At the ML-r²SCAN level, boehmite (aluminium oxide hydroxide) (Cmc21) shows an elastic tensor component C44 of 62.3 GPa.
According to ML-r²SCAN+U and HSE06, hexagonal Cs3OCl (P63/mmc) has a reflectivity below the band gap of 0.069.
At the ML-r²SCAN+rVV10 shifted to the HSE06 gap level, MgSe (F-43m) shows a n(589 nm) of 2.16.
At the ML-r²SCAN level, hexagonal TiReAs (P-62m) shows a DOS at the Fermi level of 0.561 per eV per atom.
According to ML-r²SCAN, orthorhombic Si2SbOsRhW (Pnma) has an ε_2 at 1 eV excluding the intraband (Drude) term of 18.2.
According to ML-r²SCAN shifted to the HSE06 gap, Sb4Sn3O12 (P-1) has a limiting efficiency of a 0.5-micrometre-thick solar cell based on the direct absorption spectrum of 0.8 %.
According to ML-r²SCAN+U, BaNiF4 (P21/c) has a Debye temperature from the mean phonon frequency of 455 K.
At the ML-r²SCAN level, orthorhombic Hf9Si12Se2S (F222) shows a total DOS at the Fermi energy of 0.242 per eV per atom.